Estimated by a model fitted to DFT

formula; symmetry; case; theory; result
hexagonal La2O3; P-3m1; first-neighbour pair formed by the S-on-O substitution and one H atom in an interstitial position; estimated HSE06; binding energy (positive if they attract) (S_O(+4) + H_i(+1) → S_O–H_i(+5)) -0.23 eV
β-Ga2O3; C2/m; substitutional S on the O site paired with a single W atom replacing Ga at nearest-neighbour distance; ML-estimated HSE06; binding energy (positive if they attract) (S_O(0) + W_Ga(+2) → S_O–W_Ga(+2)) -0.17 eV